Approximate values from a learned model for possibly hypothetical materials (not calculations)

Crystal, Space group, Theory, Remark, Predicted bandgap [eV]
Sr2AuGaP, P21/m, ML-hybrid DFT (HSE06), -, 0.0
NaCu2Cl3, Cmcm, ML-hybrid DFT (HSE06), -, 3.3
Ta2WO8, Cmcm, ML-hybrid DFT (HSE06), -, 3.1
Li3PrFe2Bi2As8, P41, ML-hybrid DFT (HSE06), 4f levels left out, 0.4
Mn2CoSn, Imm2, ML-hybrid DFT (HSE06), -, 0.0
K2HgS2, Cm, ML-hybrid DFT (HSE06), -, 3.1
BaCl2·2H2O, P21/c, ML-DD-r2SCANH with spin-orbit coupling, -, 8.9
Ca2U2GeAs3, I-4, ML-hybrid DFT (HSE06), -, 0.1